Output of a DFT surrogate for possibly hypothetical materials.

Cs₂SCl₆ (Fm3̄m), evaluated at temperature T = 300 K; ML-r²SCAN+rVV10; lattice thermal conductivity: 0.90 W/(m K)